{"formula": "Im-3m V(100) on R-3m LaCuO2(01-12), fit 2", "xc": "ML-r²SCAN+rVV10 with HSE06 band edges", "remark": "this method failed a lab check", "electron barrier [eV]": 1.10}
{"formula": "Pm-3m HoTl(110) on P-4m2 AlInAs2(100) [zincblende (110)]", "xc": "ML-r²SCAN+rVV10 with HSE06 band edges", "remark": "this method failed a lab check; 4f levels left out", "electron barrier [eV]": 0.43}
{"formula": "cubic SrPd2(110)/rhombohedral RbErS2(10-14) stack", "xc": "ML-r²SCAN+rVV10 with HSE06 band edges", "remark": "this method failed a lab check; 4f levels left out", "electron barrier [eV]": 0.78}
{"formula": "hexagonal CuS(0001)/cubic K2PdCl6(111) stack", "xc": "ML-r²SCAN+rVV10 with HSE06 band edges", "remark": "this method failed a lab check", "electron barrier [eV]": 0.33}